Neural-network predictions for real and hypothetical materials (not first-principles results):

Cu2HgSiS4 (I-4), at 300 K | ML-r²SCAN | isotopically pure lattice thermal conductivity 1.20 W/(m K)
LaBiO3 (P21/m, No. 11), evaluated at temperature T = 300 K | ML-r²SCAN | isotopically pure lattice thermal conductivity 3.4 W/(m K)
SrUP2S8 (P42/mbc, No. 135), evaluated at temperature T = 300 K | ML-r2SCAN+rVV10 | isotopically pure lattice thermal conductivity 1.65 W/(m K)
ordered Mg0.5Hg0.5S (P-4m2, No. 115), evaluated at temperature T = 300 K | ML-r²SCAN | isotopically pure lattice thermal conductivity 2.24 W/(m K)
Rb3TaS4 (Pnma, No. 62), evaluated at temperature T = 300 K | ML-r2SCAN+rVV10 | isotopically pure lattice thermal conductivity 0.34 W/(m K)
LiSrPO4 (P61, No. 169) | ML-r²SCAN | mean lattice thermal conductivity with one isotope of each element at 300 K by the Boltzmann equation in r2SCAN 1.65 W/(m K)
KBaAlMoO6 (F-43m, No. 216), temperature: 300 | ML-r²SCAN | mean lattice thermal conductivity with one isotope of each element at 300 K by the Boltzmann equation in r2SCAN 7.7 W/(m K)
CaMo(BO3)2 (C2/c, No. 15), evaluated at temperature T = 300 K | ML-r2SCAN+U | isotopically pure lattice thermal conductivity 8.1 W/(m K)
CrTiMoO6 (P42nm, No. 102) | ML-r²SCAN | mean lattice thermal conductivity with one isotope of each element at 300 K by the Boltzmann equation in r2SCAN 7.2 W/(m K)
HfTe4H4Se3Cl4 (P2), at 300 K | ML-r2SCAN+rVV10 | isotopically pure lattice thermal conductivity 0.90 W/(m K)
MgAl3N3O13 (R-3, No. 148), temperature: 300 | ML-r²SCAN | mean lattice thermal conductivity with one isotope of each element at 300 K by the Boltzmann equation in r2SCAN 6.9 W/(m K)
In(SeO3)F (P21/c, No. 14), evaluated at temperature T = 300 K | ML-r²SCAN | isotopically pure lattice thermal conductivity 3.4 W/(m K)
Na7Cr2B20H29 (Cm, No. 8), evaluated at temperature T = 300 K | ML-r²SCAN | isotopically pure lattice thermal conductivity 1.10 W/(m K)
MgBe3TeSe3 (Pmn21, No. 31), temperature: 300 | ML-r2SCAN+rVV10 | mean lattice thermal conductivity with one isotope of each element at 300 K by the Boltzmann equation in r2SCAN 24.6 W/(m K)
Zn2ScSbN4 (Pc), temperature: 300 | ML-r²SCAN | mean lattice thermal conductivity with one isotope of each element at 300 K by the Boltzmann equation in r2SCAN 24.8 W/(m K)
GeSiAs (R-3m), at 300 K | ML-r²SCAN | isotopically pure lattice thermal conductivity 42 W/(m K)
Ac2NI3 (C2/m, No. 12) | ML-r2SCAN+rVV10 | mean lattice thermal conductivity with one isotope of each element at 300 K by the Boltzmann equation in r2SCAN 1.15 W/(m K)
TeMoO6 (P21/c, No. 14), evaluated at temperature T = 300 K | ML-r²SCAN | isotopically pure lattice thermal conductivity 19.3 W/(m K)
La5Ga4N9 (Pbcm, No. 57), evaluated at temperature T = 300 K | ML-r²SCAN | isotopically pure lattice thermal conductivity 1.95 W/(m K)
WMoN4 (P-6m2), temperature: 300 | ML-r²SCAN | mean lattice thermal conductivity with one isotope of each element at 300 K by the Boltzmann equation in r2SCAN 186 W/(m K)
BaPtH3 (C2/c), temperature: 300 | ML-r2SCAN+rVV10 | mean lattice thermal conductivity with one isotope of each element at 300 K by the Boltzmann equation in r2SCAN 2.13 W/(m K)
Zn2BeSe3 (Cmc21, No. 36), evaluated at temperature T = 300 K | ML-r²SCAN | isotopically pure lattice thermal conductivity 14.7 W/(m K)
AgBe2InTe4 (I-42m, No. 121) | ML-r²SCAN | mean lattice thermal conductivity with one isotope of each element at 300 K by the Boltzmann equation in r2SCAN 5.5 W/(m K)
Ba6Mn5O15 (R32, No. 155), evaluated at temperature T = 300 K | ML-r2SCAN+U | isotopically pure lattice thermal conductivity 2.28 W/(m K)